Estimates, from a fitted model

Columns: ML-estimated volume per atom [Å³]; ML-estimated formation enthalpy [eV/atom]
Ba2NbCoO6: 13.1, -2.79
Zn2Pd7Hg3O14: 12.4, -0.75
Li3H2OsO6: 10.2, -1.55
K6Na2H24MnMo6O36: 12.3, -1.58
Rh4S3: 15.2, -0.44
H8CdTa6As2O2: 11.4, -0.61
Sn2Cu3Si3As6: 20, -0.11
Mo3Se3Br: 22, -0.62
CrH3C3O6: 11.9, -1.14
Nb3RbSe2O12: 15.0, -2.15
orthorhombic Sc5O11Sn8 [Pmmn]: 16.6, -2.33
Ru2Si19O9Br10: 23, -1.05
calcium metaplumbate (CaPbO3): 13.7, -1.99
La4Ga5Br2: 25, -1.15
As10H8GaN6Se2: 16.7, -0.07
Hf0.87Er0.13O1.9: 11.8, -3.86
Ba2(AlS3)Br [P-3m1]: 29, -2.15
hexagonal HoK3Si2Se7 [P6_3/mcm]: 29, -1.29
GdSi2H7SeO8: 10.8, -1.94
hexagonal Er5Zr2.88Dy0.12Ni16As12 [P-62m]: 14.9, -0.83
MoAg6Er4K2S12: 22, -1.21
Al4IrEuB2: 15.2, -0.59
Mg5SeAl14HO28: 9.5, -3.25
AsH5C6BrN2O4: 12.2, -0.42
Pt2AlCe2: 22, -1.06
SnFe4Ca6Ge6Se25: 25, -0.90
Hg2TeH3C6SCl: 16.6, 0.14
cubic VFe1.05Ga0.15Sb0.85 [F-43m]: 15.6, -0.23
cubic Cu3BaSi4O12 [Im-3]: 12.6, -2.51
Ba2TiSe5Ag2: 26, -1.34
Ge2Sb2Se5: 25, -0.30
Cr3NO6: 10.3, -1.85